Compound & Symmetry & Case & Functional & Remark & Result \\
\hline
HfSn3Se & Pnma & neutral Se vacancy, Se-rich & ML-r2SCAN & - & formation enthalpy 3.16 eV \\
YZnCu & Imm2 & - & ML-r2SCAN & - & plasma frequency 4.27 eV \\
Sr0.5Ca0.5SnO3/BiGaO3 on Sr0.5Pb0.5ZrO3(001) & - & - & an ML model of a dielectric-dependent hybrid + spin-orbit coupling & this method failed a lab check & conduction-band edge of the second layer above that of the first layer 0.19 eV \\
La$_{0.5}$Y$_{0.5}$Al$_{0.5}$Sc$_{0.5}$O$_3$/KNb$_{0.5}$Sb$_{0.5}$O$_3$, pseudomorphic on Ba$_{0.5}$Pb$_{0.5}$TiO$_3$(001) & - & - & an ML model of a dielectric-dependent hybrid + spin-orbit coupling & this method failed a lab check & conduction-band edge of the second layer above that of the first layer -2.16 eV \\
GdInS3 & P63cm & (10-10) surface, from the bulk band edges & ML-HSE06 & - & VBM depth below vacuum 6.16 eV \\
Be$_3$Tc gate on Al$_2$O$_3$ & - & - & ML-r2SCAN & a learned potential made the glass; this method failed a lab check & WF_eff 3.80 eV \\
a-Ge$_{24}$Si$_6$Sb$_5$Se$_4$S$_{61}$ (at.%) & - & - & ML-r²SCAN+D3 & a learned potential made the glass & energy of formation -0.32 eV per atom \\
amorphous As71Ta19Al10 oxide & - & - & an ML model of a learned potential & - & specific mass 4.22 g/cm3 \\
KCuGeS3 & C2/c & neutral Ge vacancy, Ge-rich & ML-r²SCAN+rVV10 & - & formation enthalpy 2.19 eV \\
AlN(0001) covered by Nb$_3$In & - & - & ML-r²SCAN with HSE06 band edges & this method failed a lab check & electron Schottky barrier 2.50 eV \\
Al$_2$GaSb$_3$ & #9 & V$_{\mathrm{Sb}}$ center & ML-DD-RSH-CAM & further charges may be stable & (+/0) donor level above the valence band 0.66 eV \\
Ni2MnAl & Fm-3m & Al and Mn on each other's sites, charge: 0 & ML-r2SCAN & - & site-exchange energy for two neighboring atoms 0.37 eV \\